Crystal	Symmetry	Functional	r²SCAN orientation-averaged coefficient of linear thermal expansion at room temperature [×10⁻⁶ K⁻¹]
Rb₃Hf₃BeAg₅GeTe₁₃	R3m	ML-r2SCAN, quasi-harmonic to first order	16.9
Ba6Ti23	Fm-3m	ML-r2SCAN, quasi-harmonic to first order	12.4